Surrogate-model predictions

Within ML-HSE06, the F-on-C substitution directly beside Ca substituting for Si in 4H-SiC (remark: shallow levels aren't counted) is found to have a ε(0/-1) − E_V of 1.98 eV.
Within ML-HSE06, the Hf vacancy with the Cr_i defect as its nearest neighbour in monoclinic HfO2 (remark: shallow levels aren't counted) is found to have a (-3/-4) level measured from the valence band maximum of 5.22 eV.
The C_O-N_O pair in θ-Al2O3 (C2/m) was studied in ML-HSE06 (remark: shallow levels aren't counted), where its thermodynamic -1/-2 level above the valence band equals 5.19 eV.
Within ML-predicted HSE06, B on Al's site next to Fe on Al's site in wurtzite AlN (remark: shallow levels aren't counted) is found to have a 0/-1 charge-state transition energy above the VBM of 3.3 eV.
Within estimated HSE06, Mo on Ga's site next to Si on O's site in β-Ga2O3 (remark: shallow levels aren't counted) is found to have a location of ε(+3/+2) above the valence band edge of 1.84 eV.